Surrogate-model predictions.

When the (010) surface plane of Ga₉Ge₂SnAs₆ in Imm2, #44 is calculated with an ML model of the study of adsorption in HSE06+D4 (starting from r2SCAN's structures), the E_ads of CO (HSE06+D4) is -0.47 eV.
We ran ML-DFT-r2SCAN on the (2̄11) surface plane of Nb₈S₉Hf₇ in P1, #1 and found that its NH₃ adsorption energy (r2SCAN) is -1.34 eV.
When the (112̄2) surface plane of CoRuAlSi₂ in P3m1, #156 is calculated with an ML model of the study of adsorption in HSE06 (starting from r2SCAN's structures), the DFT-HSE06 adsorption energy of atomic sulfur is -1.50 eV.
When the (213̄0) surface plane of WS in P6₃/m, #176 is calculated with ML-RPBE, the O adsorption energy (RPBE) is 0.60 eV.
When the (111) surface of RuCu in Fd-3m is calculated with ML-RPBE, the OH adsorption energy (RPBE) is -0.02 eV.
When the (103) surface plane of CoZnSi in P4/nmm, #129 is calculated with ML-DFT-r2SCAN, the H₂O adsorption energy (r2SCAN) is -0.50 eV.
When the (101) surface plane of YRh₂Al₂ in P4/nmm, #129 is calculated with ML-RPBE, the OH adsorption energy (RPBE) is -1.54 eV.
When the (112) surface plane of BeZnGe₂Sb₄ in I4̄2m, #121 is calculated with ML-RPBE, the C adsorption energy (RPBE) is 3.53 eV.
When the (010) surface of Sc5SiS5 in C2/m is calculated with ML-RPBE, the CO adsorption energy (RPBE) is -0.57 eV.
We ran ML-RPBE on the (131) surface plane of ScPd₃Au₂ in Cmmm, #65 and found that its C adsorption energy (RPBE) is 3.31 eV.
When the (101̄) surface plane of Sc₃MgZr₄ in P1̄, #2 is calculated with ML-DFT-r2SCAN, the adsorption energy E_ads of H at the r2SCAN level is -1.11 eV.
When the (100) surface plane of CdNb₁₅N₁₆ in Fmm2, #42 is calculated with ML-RPBE, the N adsorption energy (RPBE) is -0.61 eV.
We ran ML-DFT-r2SCAN on the (110) surface plane of NbV₃Pd₁₂ in P4/mmm, #123 and found that its adsorption energy E_ads of Cl at the r2SCAN level is -1.98 eV.
We ran ML-DFT-r2SCAN on the (10-10) surface of Mg2MnNi3 in P63/mmc and found that its CH₃ adsorption energy (r2SCAN) is 0.17 eV.
We ran ML-RPBE on the (110) surface plane of Sc₃RuAl₂ in P4/mmm, #123 and found that its C adsorption energy (RPBE) is 1.21 eV.
When the (312) surface plane of YCu₄Au₈ in I4/mmm, #139 is calculated with an ML model of the study of adsorption in HSE06+D4 (starting from r2SCAN's structures), the adsorption energy ΔE_O calculated with HSE06+D4 is 0.44 eV.
We ran ML-DFT-r2SCAN on the (130) surface plane of Zr₃RhCa in Cmcm, #63 and found that its adsorption energy E_ads of O at the r2SCAN level is -3.59 eV.
When the (0001) surface plane of Ga₆S in P3̄1c, #163 is calculated with an ML model of the study of adsorption in HSE06 (starting from r2SCAN+rVV10's structures), the DFT-HSE06 adsorption energy of atomic sulfur is -0.28 eV.
When the (20-1) surface of Rh2Al2Bi in P21/m is calculated with ML-RPBE, the H adsorption energy (RPBE) is -0.10 eV.
When the (100) surface plane of Th₃SiN₄ in Pm3̄m, #221 is calculated with an ML model of the study of adsorption in HSE06 (starting from r2SCAN's structures), the DFT-HSE06 adsorption energy of atomic sulfur is -2.31 eV.
When the (10-10) surface of CsIr6Se8 in P-3 is calculated with an ML model of the study of adsorption in HSE06+D4 (starting from r2SCAN's structures), the E_ads of NH₃ (HSE06+D4) is -1.29 eV.
When the (10-1) surface of Ta2Nb4SbS7 in Pm is calculated with ML-RPBE, the H adsorption energy (RPBE) is -0.23 eV.
When the (321) surface plane of LiTcSn₄ in I4/mcm, #140 is calculated with an ML model of the study of adsorption in HSE06+D4 (starting from r2SCAN's structures), the E_ads of OH (HSE06+D4) is -0.89 eV.
We ran ML-RPBE on the (111) surface plane of Rh and found that its H adsorption energy (RPBE) is -0.41 eV.